Machine-learning estimates (not first-principles results).

a-HfO2–crystalline Ir3Mo interface by ML-r2SCAN (remark: a learned potential made the glass; this method failed a lab check) -> Φm,eff 4.75 eV
CdS0.375Se0.5625Te0.0625/ZnTe heterostructure, pseudomorphic on In0.5625Ga0.4375Sb(001) by ML-HSE06 + SOC (remark: this method failed a lab check) -> conduction band offset ΔEc (positive if lower in CdS0.375Se0.5625Te0.0625) 1.13 eV
orthorhombic zinc thiogallate (ZnGa2S4) (Imma), zinc monovacancy, growth conditions most conducive to defect formation by ML-r2SCAN+rVV10 with HSE06 band edges (remark: further charges may be stable) -> formation energy (EF = Eg/2) 1.23 eV
tetragonal Sr2Sb2AuBrCl6 (P-4m2) by ML-r2SCAN+rVV10 -> effective mass of electrons 0.36 m₀
rhombohedral MnCo2CuMoF12 (R32), at a temperature of 300 K by ML-r2SCAN+U -> phonon thermal conductivity of the isotopically pure crystal 1.64 W/mK
monoclinic InIrO4 (P21/c) by ML-r2SCAN -> ΔHf -1.23 eV per atom
Mg(0001) in contact with TaN-terminated ε-Fe2N-type Ta2N(−12−11) by ML-r2SCAN+rVV10 (remark: this method failed a lab check) -> work of separation 2.32 J/m^2
tetragonal Al2RhO5 (P4/mmm) by ML-r2SCAN -> Drude plasma frequency 1.77 eV
orthorhombic manganese sulfide (MnS) (Pnma), antimony at the manganese position, growth conditions most conducive to defect formation by ML-r2SCAN+rVV10 with HSE06 band edges (remark: further charges may be stable) -> formation energy (EF = Eg/2) 1.58 eV
monoclinic Sr4Ni3O10 (P21/c) by ML-r2SCAN -> predicted band gap Eg 1.11 eV
tetragonal Cu2InAlTe4 (I-42m), tin at the indium position by ML-HSE06 (remark: further charges may be stable) -> (0/1+) defect level above the top of the valence band 0.65 eV
(Ta2O5)0.743(WO3)0.23(Nb2O5)0.027 glass by ML-r2SCAN with HSE06's shift (remark: a learned potential made the glass; this method failed a lab check) -> predicted Tauc bandgap Eg 4.32 eV